Estimated by a model fitted to DFT

{"formula": "P42/mnm IrO2(101) on P4/nmm LaSF(001)", "xc": "ML-r²SCAN+rVV10", "remark": "this method failed a lab check: work of separation", "interfacial work of separation [J/m²]": 1.26}
{"formula": "Cmcm LaRh(010) on I-42d CuBS2(110)", "xc": "ML-r²SCAN+rVV10", "remark": "this method failed a lab check: work of separation", "interfacial work of separation [J/m²]": 1.12}